# Machine-learning estimates for materials that may not exist

formula & method & remark & work of separation [J/m²] \\
\hline
lanthanum monosulfide (100)/trigonal silicon nitride (10$\bar{1}$0) & ML-r2SCAN+rVV10 & this method failed a lab check & 2.27 \\
AuZn(110)/rhombohedral lanthanum aluminate (11$\bar{2}$0) & ML-r2SCAN+rVV10 & this method failed a lab check & 1.11 \\
indium germanate (010)/thorium dioxide (111) & ML-r2SCAN+rVV10 & this method failed a lab check & 1.42 \\
platinum diarsenide (100)/titanium nitride (100) & ML-r2SCAN+rVV10 & this method failed a lab check & 1.31 \\
F-43m BAs(111)B on Pnma BiF3(010) & ML-r2SCAN+rVV10 & this method failed a lab check & 0.95 \\
Fm-3m CaF2(110) on R-3m B6As(01-12) & ML-r2SCAN+rVV10 & this method failed a lab check & 0.88 \\
Zr$_{3}$AlN(010)/mercury polonide (110) & ML-r2SCAN+rVV10 & this method failed a lab check & 3.16 \\
Pnma Ni2Si(101) on 6H SiC(0001)B & ML-r2SCAN+rVV10 & this method failed a lab check & 3.92 \\
neodymium aluminate (01$\bar{1}$2)/strontium titanate (110) & ML-r2SCAN+rVV10 & this method failed a lab check & 2.29 \\
Fd-3m MgSc2S4(110) on R-3m Ba3V2O8(01-12) & ML-r2SCAN+rVV10 & this method failed a lab check & 1.06 \\
erbium arsenide (100)/copper(110), coincidence cell 4 & ML-r2SCAN+rVV10 & this method failed a lab check & 1.87 \\
antimony(0001)/iron monostannide (0001) & ML-r2SCAN+rVV10 & this method failed a lab check & 1.32 \\
antimony triiodide (0001)/PZT 50/50 (110) [perovskite (100)] & ML-r2SCAN+rVV10 & this method failed a lab check & 0.34 \\
P3121 GeO2(10-10) on Cmcm Ca3VN3(010) & ML-r2SCAN+rVV10 & this method failed a lab check & 2.51 \\
tantalum monoboride (010)/SrMg$_{2}$Sb$_{2}$(0001) & ML-r2SCAN+rVV10 & this method failed a lab check & 2.38 \\
P-3m1 Er2O2Se(0001) on Pmmn CrSBr(001) & ML-r2SCAN+rVV10 & this method failed a lab check & 0.29 \\
TaNi$_{3}$(010)/Sr$_{2}$Sn(100) & ML-r2SCAN+rVV10 & this method failed a lab check & 2.29 \\
Im-3m Li(110) on F-43m GaAs(110) & ML-r2SCAN+rVV10 & this method failed a lab check & 1.65 \\
rhombohedral lanthanum aluminate (01$\bar{1}$2)/niobium iron antimonide (100) & ML-r2SCAN+rVV10 & this method failed a lab check & 1.79 \\
rhombohedral alumina(0001)/NbIr(100) & ML-r2SCAN+rVV10 & this method failed a lab check & 2.54 \\
P63/mmc MoSe2(0001) on R3c BiAlO3(11-20) & ML-r2SCAN+rVV10 & this method failed a lab check & 0.39 \\
lithium sulfide (110)/aluminum nitride (11$\bar{2}$0) & ML-r2SCAN+rVV10 & this method failed a lab check & 1.01 \\
Ag$_{2}$SiS$_{3}$(001)/gold(III) oxide (110) & ML-r2SCAN+rVV10 & this method failed a lab check & 1.67 \\
strontium titanate (100)/sodium chloride (110) & ML-r2SCAN+rVV10 & this method failed a lab check & 0.76 \\